Calculated results with some random noise added

4H-carborundum [No. 186], chlorine at the carbon position | approximate DFT-HSE06 | (2+/+) CTL above the VBM 1.59 eV
polar orthorhombic hafnium(IV) oxide [No. 29], carbon–yttrium complex (C_O–Y_Hf) | approximate DFT-HSE06 | (2-/3-) CTL above the VBM 3.79 eV